Compound; Method; Remark; Hole barrier from the first layer into the second [eV]
In0.125Al0.3125Ga0.5625N/ZnO on GaN(0001); ML-HSE06 + spin-orbit coupling; this method failed a lab check; -0.16
In₀.₆₈₇₅Ga₀.₃₁₂₅As₀.₅₆₂₅P₀.₄₃₇₅/InP₀.₇₅As₀.₂₅ heterojunction on InP(001); ML-HSE06 + spin-orbit coupling; this method failed a lab check; 0.12
In₀.₄₃₇₅Al₀.₅₆₂₅As₀.₈₁₂₅P₀.₁₈₇₅/In₀.₂₅Al₀.₇₅As₀.₃₁₂₅Sb₀.₆₈₇₅ heterojunction on GaSb(001); ML-HSE06 + spin-orbit coupling; this method failed a lab check; -0.31
Sn₀.₁₂₅Ge₀.₈₇₅/Al₀.₅Ga₀.₅As₀.₉₃₇₅P₀.₀₆₂₅ heterojunction on Si₀.₅Ge₀.₅(001); ML-HSE06 + spin-orbit coupling; this method failed a lab check; 1.19
Al0.75Ga0.25As0.5625Sb0.4375/Hg0.375Zn0.625S0.3125Te0.6875 on MgS0.5Se0.5(110); ML-HSE06 + spin-orbit coupling; this method failed a lab check; 0.05
GaSb₀.₄₃₇₅As₀.₅₆₂₅/Al₀.₄₃₇₅Ga₀.₅₆₂₅As₀.₇₅Sb₀.₂₅ heterojunction on GaAs(001); ML-HSE06 + spin-orbit coupling; this method failed a lab check; 0.42
In₀.₀₆₂₅Al₀.₈₇₅Ga₀.₀₆₂₅N/In₀.₁₈₇₅Al₀.₅Ga₀.₃₁₂₅N heterojunction on Cd₀.₂₅Zn₀.₇₅O(0001); ML-HSE06 + spin-orbit coupling; this method failed a lab check; -0.22
CdTe/Hg0.625Cd0.375S0.125Te0.875 on CdTe(110); ML-HSE06 + spin-orbit coupling; this method failed a lab check; -0.27